## CsNaCl2F2 [I4mm, #107]
ML-DFT-r2SCAN results
me*: 1.59 m_0

## Ba2NiH5 [C2/m]
ML-DFT-r2SCAN results
me*: 1.09 m_0

## C18H16Cl2N2O2 [P-1, #2]
ML-r2SCAN+rVV10 results
me*: 5.6 m_0

## RbLiHg2Cl6 [R-3, #148]
ML-r2SCAN+rVV10 results
me*: 0.62 m_0

## C13H15Y5O2Mo [P-1, #2]
ML-r2SCAN+rVV10 results
me*: 5.5 m_0

## Ra2TeO5 [Pnma, #62]
ML-DFT-r2SCAN results
me*: 0.43 m_0

## C23H27N3O3S [P1, #1]
ML-r2SCAN+rVV10 results
me*: 8.5 m_0

## Sr3CaY2O9 [P-1, #2]
ML-DFT-r2SCAN results
me*: 1.44 m_0

## Cs2NaTiOF5 [I4mm, #107]
ML-r2SCAN+U results
me*: 26.4 m_0

## KGeNbO5 [C2/c, #15]
ML-r2SCAN+rVV10 results
me*: 1.07 m_0

## GeAs2 [Pbam, #55]
ML-r2SCAN+rVV10 results
me*: 0.261 m_0

## CsKCu2P2S6 [P6222, #180]
ML-r2SCAN+rVV10 results
me*: 1.09 m_0

## GaHTe [Cm, #8]
ML-r2SCAN+rVV10 results
me*: 0.37 m_0

## BeGa6Te3AuF19 [P-1, #2]
ML-r2SCAN+rVV10 results
me*: 2.8 m_0

## CsK2NaTl2P2F12 [Fm-3m]
ML-DFT-r2SCAN results
me*: 0.97 m_0

## Ag2InGaTe3Se [P1]
ML-DFT-r2SCAN results
me*: 0.095 m_0